Predictions of a model fitted to DFT for possibly hypothetical materials.

Formula, Symmetry, Case, Theory, Remark, (0/-1) defect level below the bottom of the conduction band [eV]
BaPdTe, I41md, interstitial H, ML-r2SCAN+rVV10 with HSE06 band edges, further charges may be stable, 0.6
Ca3SbP, Cmcm, Li on Ca's site, ML-HSE06, further charges may be stable, 1.1
ordered Sr₀.₅Ca₀.₅P, P6̄2m, point defect As_P, ML-r2SCAN+rVV10 with HSE06 band edges, further charges may be stable, 0.0
beta-aluminum fluoride, -, point defect O_F, ML-r2SCAN with HSE06 band edges, further charges may be stable, 5.0
gallium niobate (GaNbO₄), Cmcm, point defect W_Nb, ML-r2SCAN with HSE06 band edges, further charges may be stable, 0.4
Au₂MoO₆C, P1̄, point defect Al_C, ML-r2SCAN with HSE06 band edges, further charges may be stable, 1.6
olivine-type calcium thiosilicate, -, point defect Siᵢ, ML-r2SCAN+rVV10 with HSE06 band edges, further charges may be stable, 1.2
ZnSrAsF, P4/nmm, point defect Zn_Sr, ML-HSE06, further charges may be stable, 0.6
ordered LiIn₀.₅Al₀.₅Se₂, I4̄, point defect Cr_In, ML-DD-RSH-CAM, further charges may be stable, 1.5
lanthanum magnesium tantalum nitride (LaMg₂TaN₄), Pmn2₁, point defect Ta_Mg, ML-HSE06, further charges may be stable, 0.2
ZnSiAsP, Cc, In on Si's site, ML-r2SCAN with HSE06 band edges, further charges may be stable, 1.8
SrAl2Sb2O7, R32, N on O's site, ML-DD-RSH-CAM, further charges may be stable, 2.6